Predictions of a model fitted to DFT for known or invented materials:

Compound & Space group & Method & Remark & Result \\
\hline
GaSb/In0.5Al0.5As0.9375Sb0.0625 on InP(001) & - & ML-HSE06 + spin-orbit coupling & this method failed a lab check & valence band offset (GaSb relative to In0.5Al0.5As0.9375Sb0.0625) 1.04 eV \\
MoCo15Ge16Si31As & P1 & ML-HSE & - & predicted band gap 0.11 eV \\